Surrogate-model predictions

| Crystal | Method | Remark | Result |
|---|---|---|---|
| CsCl-type LiTl(100) on a cubic Rb₂SnCl₆(100) substrate | ML-r2SCAN+rVV10 | this method failed a lab check: work of separation | separation work 0.33 J m-2 |
| Pm-3m ZrIr3(110) on F-43m SiGe(110) | ML-r2SCAN+rVV10 | this method failed a lab check: work of separation | separation work 4.91 J m-2 |
| trigonal MgBr₂(0001) on a scheelite-type CaZnF₄(101) substrate | ML-r2SCAN+rVV10 | - | separation work 0.22 J m-2 |
| B2 HoMg(100) on a trigonal HfSe₂(0001) substrate | ML-r2SCAN+rVV10 | this method failed a lab check: work of separation | separation work 1.8 J m-2 |
| Re(0001) on LaGaO3(010) (orthorhombic perovskite structure) | ML-r2SCAN+rVV10 | this method failed a lab check: a work of adhesion's change between two substrates | ideal work of separation (W_sep) 2.54 J m-2 |
| cubic GaP(110) on a rhombohedral NaTmS₂(101̄4) substrate | ML-r2SCAN+rVV10 | - | separation work 0.66 J m-2 |
| cubic YSb(100) on a hexagonal Hf(0001) substrate | ML-r2SCAN+rVV10 | - | separation work 2.17 J m-2 |
| stannite Cu₂CdGeTe₄(110) on a cubic MnO(100) substrate | ML-r2SCAN+rVV10 | - | separation work 0.66 J m-2 |